Estimates for ideal, clean interfaces

Formula & Method & Interfacial work of separation [J/m²] \\
\hline
Cc Cu2GeS3(010) on I-42d ZnGeP2(100) & surrogate r2SCAN+rVV10 & 0.79 \\